Rough figures, taken from calculations and perturbed at random

The Y-on-Ti substitution next to the V_O defect in anatase TiO2 was studied in approximate HSE06, where its fixed-charge binding energy (q = +2) equals -0.19 eV. A phosphorus atom occupying a silicon site next to a vacant oxygen site in hafnon, HfSiO4 was studied in approximate HSE06, where its binding energy (positive if they attract) (P_Si(-1) + v_O(0) → P_Si–v_O(-1)) equals 1.09 eV. Within approximate HSE06, a nearest-neighbor pair of Ge replacing an Y atom and F in place of one O atom in cubic Y2O3 (Ia-3) is found to have a binding energy (attraction positive) for F_O(+1) + Ge_Y(+1) → F_O–Ge_Y(+2) of 0.16 eV. Within approximate HSE06, a complex of Al replacing a Ge atom and Al at a Ge site in rutile GeO2 is found to have a binding energy (positive if they attract) (between neutral defects) of 0.36 eV. Within approximate HSE06, the V_O defect and Ti on the In sublattice on neighbouring sites in bixbyite In2O3 is found to have a reaction energy gain for Ti_In(+1) + v_O(+1) + e⁻ → Ti_In–v_O(+1) of -0.49 eV. C on Si's site next to interstitial Li in diamond cubic Si was studied in approximate HSE06, where its reaction energy gain for C_Si(0) + Li_i(+1) → C_Si–Li_i(+1) equals -0.8 eV. Within approximate HSE06, As on the N sublattice in the first coordination shell of the N_i defect in wurtzite GaN (P63mc) is found to have a reaction energy gain for As_N(0) + N_i(+1) → As_N–N_i(+1) of -0.04 eV. The Ga_Zr-Mg_Zr complex in monoclinic ZrO2 (P21/c) was studied in approximate HSE06 (remark: the host may rearrange around Ga_Zr–Mg_Zr(-1)), where its binding energy (positive if they attract) (Ga_Zr(-1) + Mg_Zr(0) → Ga_Zr–Mg_Zr(-1)) equals 1.21 eV.